Estimated by a model fitted to DFT

According to estimated r2SCAN, migration of interstitial manganese in GaSb in F-43m (zinc-blende, charge +2) has a diffusion barrier of 0.66 eV.
According to estimated r2SCAN, the K_N-V_N pair in TaN in P-6m2 (WC-type) has a migration energy of 4.42 eV.
At the surrogate r2SCAN level, interstitial Cr in charge state 0 in C (diamond-cubic) shows a rate-limiting migration barrier of 2.31 eV.
At the estimated r2SCAN level, the -4 state of vacancy-assisted Be on Ga sites (with V_Ga) in GaP in F-43m (zinc-blende) shows a kinetic barrier to long-range diffusion of 2.06 eV.